Approximate values from a learned model for materials that may not exist

With ML-DFT-r2SCAN, we obtain for Al₄CuGa₂La [P4/mmm] a shear modulus of 59 GPa.
With ML-DFT-r2SCAN, we obtain for CuRhSnTi [F4̄3m] a shear modulus of 31.3 GPa.
Calculations on MoNb₄Si₃ [I4/mcm] with ML-DFT-r2SCAN yield a shear modulus of 118 GPa.
Calculations on CuHfMg₅Os [Cmmm] with ML-DFT-r2SCAN yield a shear modulus of 38.0 GPa.
With ML-DFT-r2SCAN, we obtain for Gd₃Ir₅Ti₂Zn₃ [Pmmn] a shear modulus of 42.7 GPa.
With ML-DFT-r2SCAN, we obtain for BBi₃S₆ [C2/c] a shear modulus of 13.5 GPa.
With ML-DFT-r2SCAN, we obtain for Ba2Ti6O11N2 [Cm] a shear modulus of 69 GPa.
With ML-DFT-r2SCAN, we obtain for GaNbTaTiW₁₂ [Pm] a shear modulus of 124 GPa.
With ML-DFT-r2SCAN, we obtain for Bi₂O₉ScSr₃ [P3̄m1] a shear modulus of 76 GPa.
Calculations on AlIN₂Ti₄ [P6̄m2] with ML-DFT-r2SCAN yield a shear modulus of 90 GPa.
With ML-DFT-r2SCAN, we obtain for HgSrTe₂ [I4/mcm] a shear modulus of 16.5 GPa.
Calculations on AgScSn [P6̄2m] with ML-DFT-r2SCAN yield a shear modulus of 43.3 GPa.
With ML-DFT-r2SCAN, we obtain for Ba₈Mo₈O₃₃ [P1] a shear modulus of 23.3 GPa.
Calculations on As₄PS₃Y₈ [R3̄m] with ML-DFT-r2SCAN yield a shear modulus of 60 GPa.
Calculations on LaN₄Nb₂Ni [Cmcm] with ML-DFT-r2SCAN yield a shear modulus of 124 GPa.
Calculations on HfO₉SiTeW [Fdd2] with ML-r2SCAN+rVV10 yield a shear modulus of 49 GPa.
Calculations on AlAsIr [Pmn2₁] with ML-r2SCAN+rVV10 yield a shear modulus of 69 GPa.
Calculations on Ge₂MnNi [P2₁] with ML-DFT-r2SCAN yield a shear modulus of 56 GPa.
Calculations on Sr2Pt5Ga4 [Fmmm] with ML-DFT-r2SCAN yield a shear modulus of 45.0 GPa.
With ML-r2SCAN+U, we obtain for HgO₄Sc₂ [C2/m] a shear modulus of 50 GPa.
With ML-r2SCAN+rVV10, we obtain for Sc₂SeTe₂ [Pbam] a shear modulus of 27.4 GPa.
With ML-r2SCAN+U, we obtain for Nb₂NiO₆ [P2₁/c] a shear modulus of 75 GPa.
Calculations on Au₁₂Ga₃Pd₁₆Sc₄Sn₃ [P3̄m1] with ML-DFT-r2SCAN yield a shear modulus of 29.7 GPa.
Calculations on AsOsSiTa₆ [P6̄2m] with ML-DFT-r2SCAN yield a shear modulus of 107 GPa.